Properties predicted by machine learning for materials that may not exist (not calculations).

ML-HSE run on HfNb5Mo4 [P4/mmm] finished: predicted band gap Eg = 0.00 eV
ML-r²SCAN+rVV10 with HSE06 band edges run on Pnma LaYO3(100) on I-42d AgAlTe2(101) finished: barrier height for holes going from LaYO3 to AgAlTe2 = -2.36 eV
ML-r²SCAN run on amorphous SiO2/HfO2 interface modified by an oxide layer of 75 at.% Ti and 25 at.% Na on a cation basis (remark: a learned potential made the glass; this method failed a lab check; the HfO2 is largely crystalline) finished: change in threshold voltage = -0.597 V
ML-r²SCAN+rVV10 run on P63/mmc Na3Sb(0001) on Pm-3m BaSnO3(100) (remark: this method failed a lab check) finished: work per unit area to separate the interface into two free surfaces = 1.52 J m-2
ML-r²SCAN run on PdSrTeO6 [P312] finished: effective mass of electrons = 2.9 m_0
ML-r²SCAN run on ZnTi4As6O24 [P-1] finished: modulus of elasticity in shear = 45.1 GPa
ML-r²SCAN+rVV10 with HSE06 band edges run on Cu3Au(111) on BaF2(111) (fluorite structure) finished: Schottky barrier height for electrons = 3.69 eV
ML-r²SCAN+rVV10 run on monolayer MoS2 on TaN(100) finished: unrelaxed separation energy per unit area = 1.63 J m-2